These calculated values have been blurred a little, so none is exact.

Within approximate PBE0, the acceptor ionization energy (0/−1) for Al on Si's site next to a vacancy of O in HfSiO4 (I41/amd) comes to about 4.70 eV.
Entry for a complex of a calcium-on-zirconium substitution and a silicon-on-zirconium substitution in monoclinic ZrO2 (remark: the host may rearrange around Ca_Zr–Si_Zr(0)): approximate PBE0 E(0/−2) - E_VBM = about 2.1 eV.
With exchange and correlation described by approximate DFT-r2SCAN, the E(+1/0) - E_VBM for a cadmium-on-aluminum substitution in AlN is about -0.13 eV.
Our approximate DFT-r2SCAN estimate of the E(−1/−2) - E_VBM for a complex of a magnesium-on-boron substitution and a nitrogen monovacancy in BN (F-43m, #216) is 5.1 eV.
Within the approximate DFT-HSE06 approximation, the E(−1/−3) - E_VBM for a complex of interstitial hydrogen and interstitial oxygen in 4H-SiC (P6_3mc, #186) (remark: at or just beyond a band edge in HSE06) takes the value 3.80 eV.
